Machine-learning estimates, not calculations

We ran ML-estimated hybrid DFT (HSE06) on Hf on Al's site next to S on O's site in θ-Al2O3 (C2/m) and found that its pair binding energy (energy released on pairing) for (Hf_Al-S_O)⁻¹ formed from Hf_Al⁻¹ + S_O⁰ is 0.63 eV.